Calculated results with some random noise added

monoclinic ZrO2, C replacing an O atom paired with Ti substituting for Zr | approximate HSE06 | ε(+4/+2) above the valence band maximum: 2.72 eV
wurtzite GaN (space group P63mc), O_N-O_N pair | approximate HSE06 | thermodynamic charge transition level (+2/0) from the valence band: 3.35 eV
HfZrO4 (space group Pc), Ga on Hf's site next to Mg on Hf's site, an ordered alloy | approximate HSE06 (remark: the host may rearrange around Ga_Hf–Mg_Hf(+1); the host may rearrange around Ga_Hf–Mg_Hf(0)) | transition level above valence band (+1/0): 0.54 eV
θ-Al2O3 (space group C2/m), 1NN complex of Mg on the Al sublattice with substitutional N on the O site | approximate HSE06 (remark: Mg_Al–N_O(+3) has rearranged away from the named sites; the host may rearrange around Mg_Al–N_O(+3)) | ε(+3/+2) above the valence band maximum: 0.34 eV
diamond, C_i interstitial | approximate HSE06 | ε(-1/-2) referenced to the valence band edge: 5.3 eV
HfO2 (space group Pca21), substitutional Ti on the Hf sublattice | approximate HSE06 (remark: the host may rearrange around Ti_Hf(+2)) | transition level above valence band (+2/+1): 0.43 eV
4H-SiC (space group P63mc), F on C's site next to N on C's site | approximate HSE06 | transition level above valence band (+2/0): 2.75 eV